Estimates, from a fitted model

# ML-estimated heat conductivity [W/(m K)]; ML-estimated modulus of compression [GPa]; ML-estimated hardness [GPa]
AlBr2.9I0.1 (P21/c): 0.87, 7.8, 0.61
AgGdW2S8: 1.83, 50, 2.41
V5Rb5FeCl6O13: 1.33, 27.8, 2.35
RhTbP: 7.4, 137, 6.7
aluminum monoselenide: 14.3, 30.1, 1.82
CrSiCd3: 2.72, 77, 2.72
Cu3NbS2.5Se1.5: 2.84, 43.4, 3.44
Tl3Ti2Eu2K3O13: 2.10, 101, 5.2
LiIn5Se8: 2.07, 33.6, 1.91
TiGaSe3: 1.75, 40.5, 2.99
RbTiMn3Bi3As: 1.56, 28.4, 2.17
In8Sb3Se6S10: 0.83, 29.7, 1.30
BiCoLi: 10.0, 56, 2.52
ordered Si0.5Sn0.5As (#122): 9.1, 54, 3.82
Au2SrF8: 1.00, 20.9, 1.56
AuCr2S3: 1.95, 80, 3.52